Ge9H8Br2O6 (space group P-1)
functional: ML-r²SCAN+SOC
spin-splitting energy ΔE (VB): 0.0 meV

Ge3H2Cl3N3 (space group C2/m)
functional: ML-r²SCAN+SOC
spin-splitting energy ΔE (VB): 0.0 meV